According to ML-r²SCAN, Ni3SnGe2 in P6/mmm has a formation energy of -0.20 eV per atom.
At the ML-HSE06 level, Gd2CSe in P63/mmc shows a formation energy of -1.25 eV per atom.
According to ML-r2SCAN+rVV10, Ca2InCl5 in Cmcm has a formation energy of -2.31 eV per atom.
According to ML-r2SCAN+rVV10, K2CsBr3 in No. 164 has a formation energy of -2.00 eV per atom.
At the ML-r²SCAN level, Cd8ZnTe4Se2S2O in No. 8 shows a formation energy of -0.68 eV per atom.
At the ML-HSE06 level, CuCdBSe3 in Cm shows a formation energy of -0.37 eV per atom.
At the ML-r2SCAN+rVV10 level, N13H12S2 in P21212 shows a formation energy of -0.11 eV per atom.
At the ML-r²SCAN level, Ru3NiCo7In5Zr6 in No. 194 shows a formation energy of -0.30 eV per atom.